monoclinic Nb3Al5Ga6CaO24 (#8) was studied in ML-r2SCAN (remark: without LO-TO splitting), where its highest phonon wavenumber at q = 0 (without LO–TO splitting) equals 856 cm-1.
amorphous Hf0.7Ta0.3O2.15 on Ge7Sn was studied in ML-r2SCAN with hybrid band edges (remark: a learned potential made the glass; this method failed a lab check), where its electron injection barrier equals 2.7 eV.
Within ML-r2SCAN+rVV10, P4_2/mnm MgF2(100) with a Fm-3m LaSb(100) overlayer (remark: this method failed a lab check) is found to have a work of interfacial separation of 0.5 J/m².
Within ML-r2SCAN with hybrid band edges, amorphous Zr0.8Ba0.2Se1.1N0.47 on Si (remark: a learned potential made the glass; this method failed a lab check) is found to have an electron injection barrier of 0.8 eV.